Neural-network predictions for possibly hypothetical materials (not first-principles results):

Calculations on IrV2Se6 (space group C2/m) with ML-r2SCAN+rVV10 yield a bulk modulus B of 43.0 GPa. With ML-DFT-HSE06, we obtain for ZnGa2Se4 (space group I-4) an ε_∞ of 6.48. Calculations on Be10O7N2 (space group R3m, rhombohedral) (at 300 K) with ML-r2SCAN+U yield a κ_L (isotopically pure) of 90 W/(m K). With ML-DFT-r2SCAN, we obtain for KNa3Nb4Pt2O15 (space group Ccce, orthorhombic) (remark: without LO-TO splitting) a highest Γ-point phonon frequency of 857 cm-1. Calculations on the (001) surface of Mg3PdZn2 (space group Cmmm) with ML-RPBE yield an energy of hydrogen adsorption with the revised Perdew–Burke–Ernzerhof (RPBE) functional of 0.00 eV. Calculations on Sc_Li in LiBeAs (space group P4/nmm, tetragonal) with ML-r2SCAN with HSE06 band edges (remark: further charges may be stable) yield a (+1/0) charge transition level above the VBM of 1.36 eV. With ML-PBE0, we obtain for Sr3Sn2O7 (space group I4/mmm, tetragonal) an estimated E_g of 4.70 eV. With ML-DFT-r2SCAN, we obtain for Ag2Cr2F7 (space group Fd-3m, cubic) an estimated E_g of 1.60 eV. Calculations on Ba2CaTeO6 (space group R-3, rhombohedral) with ML-G0W0 with spin-orbit coupling yield an estimated E_g of 6.16 eV. With ML-RPBE, we obtain for the (11-23) surface of SrNiCuGe (space group R3m) an energy of hydrogen adsorption with the revised Perdew–Burke–Ernzerhof (RPBE) functional of -0.53 eV. Calculations on Sc3MgPt4 (space group R-3m, rhombohedral) with ML-DFT-r2SCAN yield an E_form of -1.21 eV atom⁻¹. Calculations on an IrPt2Al(100) slab (space group P4/mmm, tetragonal) with an ML model of the study of adsorption in HSE06+D4 (starting from r2SCAN's structures) yield a ΔE_ads(OH) at the HSE06-D4 level of -0.53 eV. With ML-r2SCAN+U, we obtain for CsTl2UBr6 (space group P21/c, monoclinic) an E_form of -1.53 eV atom⁻¹. With ML-r2SCAN+U, we obtain for GdCoTeO6 (space group C2/c) an electron effective mass m* of 7.2 m_0. With ML-PBEsol+SOC, we obtain for CuSc (space group P63/mmc, hexagonal) an electron-phonon resistivity at 300 K of 51 uOhm cm. Calculations on the Pd–Ge antisite pair in PdGe4 (space group P63/mmc, hexagonal) (charge: 0) with ML-DFT-r2SCAN yield a close anti-site pair energy of 1.02 eV. Calculations on the SbSe2O5(OH) homobilayer with ML-r2SCAN+rVV10 (remark: this method failed a lab check) yield an energy per unit area required to separate the layers of 0.297 J/m2. Calculations on the dilute limit of Mn doping in body-centered tetragonal indium with ML-DFT-r2SCAN yield an enthalpy of solution from the pure element of 0.41 eV. Calculations on S2Se (space group R3m, rhombohedral) with ML-r2SCAN+rVV10 yield an electron effective mass m* of 0.48 m_0. With ML-r2SCAN with HSE06 band edges, we obtain for Y5Si3 on N-terminated diamond(110) (remark: this method failed a lab check) a Schottky barrier to the conduction band of 2.58 eV. With ML-r2SCAN+rVV10, we obtain for P6/mmm NbB2(0001) on R3m InSe(0001) (remark: this method failed a lab check) a work per unit area to separate the interface into two free surfaces of 2.03 J/m2. With ML-DFT-r2SCAN, we obtain for Sc2InGa3O9 (space group P63cm, hexagonal) (temperature: 300) a direction-averaged phonon thermal conductivity of the isotopically pure crystal at 300 K from the Boltzmann transport equation with r2SCAN of 11.4 W/(m K). Calculations on amorphous Se87Mg13 oxynitride with 40% N with ML-DFT-r2SCAN (remark: a learned potential made the glass) yield an energy of formation of -1.09 eV atom⁻¹. Calculations on Li_Hg in HgGa4As4Se (space group R3m, rhombohedral) (in the growth that favours it most) with ML-r2SCAN+rVV10 with HSE06 band edges (remark: further charges may be stable) yield a defect formation energy E^f for a mid-gap Fermi level of 0.38 eV.